Estimates for ideal, clean interfaces

estimated r2SCAN+rVV10 run on BaMg₂P₂(0001) on SrCaSi(100) finished: work of separation (WoS) = 1.07 J/m²
estimated r2SCAN+rVV10 run on TaIr₃(110) on MgTiO₃(011̄2) (remark: this method failed a lab check: work of separation) finished: work of separation (WoS) = 2.18 J/m²